ML-DFT-r2SCAN gives the (0 0 1) facet of bismuth tungstate (No. 13) a surface energy γ of 0.55 J m⁻².